- SrLaAgSe$_3$ (No. 63): ML-r2SCAN + spin-orbit coupling valence-band spin-splitting constant 0.0000 eV Å